A fitted model's guesses for materials that may not exist:

titanium iridium antimonide (Ti6IrSb) in Pm-3, no. 200, Ir–Ti antisite pair, charge: 0 | ML-r²SCAN | site-exchange energy for two neighboring atoms: 0.99 eV
Al6GeSeS7 in Pnnm, no. 58 | ML-r2SCAN+rVV10 | Tr(κL)/3 of the isotopically pure material at room temperature (BTE, r2SCAN functional): 7.9 W m-1 K-1
amorphous Bi47Al41Ba12 oxynitride with 50% N | ML-r2SCAN+rVV10 (remark: a learned potential made the glass) | mass density ρm: 6.08 g/cm^3
Sc2S3 (001) on Si (100), coincidence cell 2 | ML-r2SCAN+rVV10 with HSE06 band edges | valence band offset of Sc2S3 with respect to Si: -1.09 eV